ML estimates (not simulated directly):

With ML-r2SCAN and r2SCAN+rVV10, we obtain for orthorhombic NaCdSb [Pbca] a total (electronic + ionic) dielectric constant of 21.9. Calculations on MnMoO4 [C2/m] with ML-r2SCAN+U and HSE06 yield a total (electronic + ionic) dielectric constant of 8.7. Calculations on monoclinic ordered Al2SiSe0.5S0.5 [P2/m] with ML-DFT-r2SCAN yield a total (electronic + ionic) dielectric constant of 10.9. Calculations on Rb2SeI4 [I4/mmm] with ML-r2SCAN and r2SCAN+rVV10 yield a total (electronic + ionic) dielectric constant of 9.4.